README: all listed values are machine-learned estimates of what the stated method would give and should not be cited as calculations or measurements. Some random noise has been added.

The value we adopt for the estimated HSE06 complex binding energy (sum of the two neutral formation energies minus that of the neutral pair) of the Zr_i defect adjacent to the P_O substitutional defect in bixbyite Sc2O3 is 4.63 eV.
Going by estimated r2SCAN, the bulk-to-interface segregation energy for the V/SiGe(110) heterointerface hosting one Nb atom in an interstitial position (remark: an idealized interface) should be -2.7 eV.
The estimated HSE06 data give the binding energy for interstitial Fe immediately neighbouring one Sc atom in an interstitial position in SiGe (remark: all defects neutral) as 1.7 eV.
As for the Pt interstitial sitting between the VCoSi (relaxed from COD 8102916) film and the Si(111) surface (remark: an idealized interface), the bulk-to-interface segregation energy with estimated r2SCAN comes out at about -2.56 eV.
